{"formula": "AlN", "sg": "P42/mnm", "case": "Mg on Al's site", "xc": "ML-DD-RSH-CAM", "remark": "further charges may be stable", "transition level ε(0/-) measured from the VBM [eV]": 1.55}
{"formula": "ScMn2NbMo3S10", "sg": "C2221", "xc": "ML-r²SCAN+rVV10", "formation energy per atom [eV atom⁻¹]": -1.21}
{"formula": "ordered Hf3ScSn0.5Ge1.5S3(010)", "sg": "Pccm", "xc": "ML-DFT-r2SCAN", "specific surface energy [J/m^2]": 0.45}
{"formula": "Li2Y2Ru4Pt3W6", "sg": "Pm", "xc": "ML-DFT-r2SCAN", "plasma energy [eV]": 2.92}
{"formula": "Yb2TaPdRh4", "sg": "P3m1", "xc": "ML-DFT-r2SCAN", "predicted bandgap [eV]": 0.00}
{"formula": "Na2TiO3(13-3)", "sg": "C2/c", "xc": "ML-DFT-r2SCAN", "IP [eV]": 5.35}
{"formula": "β-BaO2H2 (10-1) on top of hexagonal InGaO3 (0001)", "xc": "ML-r²SCAN+rVV10 with HSE06 band edges", "ΔE_v (BaO2H2 relative to InGaO3) [eV]": 0.47}
{"formula": "ordered BeSe0.2S0.8", "sg": "I-4m2", "xc": "ML-r²SCAN and r²SCAN+rVV10", "high-frequency dielectric constant": 5.08}
{"formula": "yttrium sesquioxide", "sg": "P-3m1", "case": "H_{i} defect, growth conditions most conducive to defect formation", "xc": "ML-r²SCAN with HSE06 band edges", "remark": "further charges may be stable", "E_form (E_F at midgap) [eV]": 1.50}
{"formula": "Bi6Cu5O12", "sg": "P-1", "xc": "ML-r²SCAN+U", "shear modulus [GPa]": 21.3}
{"formula": "yttrium orthotantalate", "sg": "I41/amd", "xc": "ML-DFT-r2SCAN", "static dielectric constant κ": 11.4}
{"formula": "ordered Na0.5Li0.5MgP", "sg": "F-43m", "xc": "ML-DFT-r2SCAN", "mean linear CTE at 300 K [×10⁻⁶ K⁻¹]": 18.2}
{"formula": "CsSm(CO3)2", "sg": "C2/c", "case": "F_{O} defect", "xc": "ML-r²SCAN with HSE06 band edges", "remark": "further charges may be stable; 4f levels left out", "transition level ε(0/-) measured from the VBM [eV]": 3.78}
{"formula": "Ge4H4I3BrO4", "sg": "Pnma", "xc": "ML-DFT-r2SCAN", "high-frequency dielectric constant": 3.81}
{"formula": "Tl(0001) on NbB(010) (CrB structure)", "xc": "ML-r²SCAN+rVV10", "remark": "this method failed a lab check", "work of interfacial separation per unit area [J/m^2]": 2.22}
{"formula": "ordered CuSe0.5S0.5(105)", "sg": "P21/m", "xc": "ML-DFT-r2SCAN", "specific surface energy [J/m^2]": 0.33}
{"formula": "Li (110) deposited on ZrO2 (−111) (baddeleyite structure)", "xc": "ML-r²SCAN+rVV10", "remark": "this method failed a lab check", "work of interfacial separation per unit area [J/m^2]": 1.30}
{"formula": "orthorhombic BaB2Se6 (001) on rhombohedral Al2O3 (0001)", "xc": "ML-r²SCAN+rVV10", "remark": "this method failed a lab check", "interface separation energy [J/m^2]": 0.52}
{"formula": "Cd4BaS5", "sg": "R3m", "xc": "ML-HSE06+D3", "predicted bandgap [eV]": 2.16}
{"formula": "Ba2Sr8Ir(11-1)", "sg": "C2/m", "xc": "ML-DFT-r2SCAN", "work function Φ [eV]": 2.44}
{"formula": "Ba3Hf2PdO9", "sg": "P-3m1", "case": "at 300 kelvin", "xc": "ML-DFT-r2SCAN", "κ_lat without phonon-isotope scattering [W/(m·K)]": 6.5}
{"formula": "glassy Ca-doped SiO2 (7 cation % Ca)", "xc": "ML-r²SCAN with HSE06's shift", "remark": "a learned potential made the glass; this method failed a lab check", "predicted band gap energy by the Tauc method [eV]": 7.36}
{"formula": "In0.3125Ga0.6875As/In0.1875Al0.8125As0.375P0.3125Sb0.3125 on InP(001)", "xc": "ML-HSE06 with spin–orbit coupling", "remark": "this method failed a lab check", "ΔE_v (In0.3125Ga0.6875As relative to In0.1875Al0.8125As0.375P0.3125Sb0.3125) [eV]": 0.18}
{"formula": "ZrRh5Ge2", "sg": "Immm", "xc": "ML-DFT-r2SCAN", "plasma energy [eV]": 3.63}
{"formula": "Fr2LiCu6Ag3O12", "sg": "P-1", "xc": "ML-r²SCAN+U", "electron effective mass m* [m0]": 2.60}
{"formula": "SrZrO3/SrZr0.25Ti0.75O3 on CaSnO3(001)", "xc": "an ML model of a dielectric-dependent hybrid with spin–orbit coupling", "remark": "this method failed a lab check", "ΔE_c (SrZr0.25Ti0.75O3 relative to SrZrO3) [eV]": -1.63}
{"formula": "glassy Hf-Si-P-O (cation ratio Hf:Si:P = 50:41:9)", "xc": "ML-DFT-r2SCAN", "remark": "a learned potential made the glass", "total dielectric constant (electronic + ionic)": 9.1}
{"formula": "Lu3Sn deposited on amorphous ZrO2", "xc": "ML-DFT-r2SCAN", "remark": "a learned potential made the glass", "work of separation W_sep without relaxation [J/m^2]": 4.10}
{"formula": "glassy germanium-antimony-tellurium (11 at.% Ge, 28 at.% Sb and 61 at.% Te)", "xc": "ML-r²SCAN+rVV10", "remark": "a learned potential made the glass", "modulus of elasticity [GPa]": 21.3}
{"formula": "AgCd2InSe4", "sg": "I-42m", "case": "Pm_{Ag} defect", "xc": "ML-r²SCAN+rVV10 with HSE06 band edges", "remark": "further charges may be stable; 4f levels left out", "transition level ε(+/0) measured from the VBM [eV]": 1.21}
{"formula": "Cs4Sr2SnP4", "sg": "Cc", "xc": "ML-r²SCAN+rVV10", "electron effective mass m* [m0]": 0.35}
{"formula": "CsNa2P11", "sg": "P21", "case": "Cs on P's site", "xc": "ML-r²SCAN+rVV10 with HSE06 band edges", "remark": "further charges may be stable", "transition level ε(0/-) measured from the VBM [eV]": 1.44}